Estimated by a model fitted to DFT

With surrogate HSE06, we obtain for the 1NN complex of the Cd_C substitutional defect with the Ag-on-Si substitution in 4H-SiC (P63mc) (remark: shallow levels aren't counted) a charge transition level (-2/-3) below the conduction band minimum of 0.52 eV.
Calculations on the first-neighbour pair formed by one F atom in place of a host O atom and the Ga_O substitutional defect in baddeleyite (ZrO2) with surrogate HSE06 yield a reaction energy gain for F_O(0) + Ga_O(-2) → F_O–Ga_O(-2) of 0.7 eV.
Calculations on substitutional Zr on the Ga sublattice beside B in place of one Ga atom in β-Ga2O3 with ML-estimated HSE06 yield a fixed-charge binding energy (q = +2) of -0.1 eV.
Calculations on Cd interstitial in the 0 charge state in SiO2 (α-quartz) with ML-r2SCAN yield a migration energy of 0.17 eV.
Calculations on interstitial C atoms carrying total charge -2 in ZnTe (F-43m) (zinc-blende) with ML-predicted r2SCAN yield a migration energy of 0.78 eV.
Calculations on the P_O-Sr_Ti complex in anatase (TiO2) with ML-estimated HSE06 yield a Fermi-level-dependent binding energy at mid-gap of 1.84 eV.
With ML-estimated HSE06, we obtain for a nearest-neighbor pair of an extra, interstitial Na atom and an Al_C substitution in diamond a binding energy for all-neutral constituents of 5.73 eV.
Calculations on Ca atom at an interstitial site [+2] in Sc2O3 (Ia-3) (bixbyite) with ML-estimated r2SCAN yield a migration enthalpy of 1.83 eV.
With ML-predicted HSE06, we obtain for interstitial Co next to interstitial H in fluorite CaF2 (remark: shallow levels aren't counted) a +2/0 level relative to the VBM of 5.45 eV.
With ML-HSE06, we obtain for the Be_Hf-Cu_i pair in monoclinic HfO2 (P21/c) a binding energy (positive if they attract) (Fermi level at the conduction band's bottom) of 0.76 eV.
With ML-HSE06, we obtain for a Li_i interstitial beside substitutional Zn on the Al sublattice in zinc-blende AlAs a charge-neutral pair binding energy of 2.62 eV.
Calculations on P_Pt + V_Pt complex in Pt (Fm-3m) (fcc) with surrogate r2SCAN yield a diffusion barrier of 0.63 eV.
Calculations on a single Ge atom replacing Zn immediately neighbouring the Ni interstitial in wurtzite ZnO with ML-HSE06 (remark: shallow levels aren't counted) yield a E(+2/+1) − E_VBM of 2.13 eV.
Calculations on a complex of a Si_Ga substitution and a Li interstitial in zinc-blende GaAs with ML-estimated HSE06 (remark: shallow levels aren't counted) yield a (+2/0) level measured from the valence band maximum of 1.22 eV.
Calculations on the Te_Ge-O_i complex in germanium with surrogate HSE06 yield a complex binding energy, Te_Ge(+2) + O_i(0) → Te_Ge–O_i(+2) of 0.11 eV.
Calculations on a nearest-neighbor pair of an oxygen atom at an interstitial site and substitutional silicon on the gallium sublattice in wurtzite GaN with ML-predicted HSE06 (remark: shallow levels aren't counted) yield a +1/-1 ionization level above the VBM of 2.28 eV.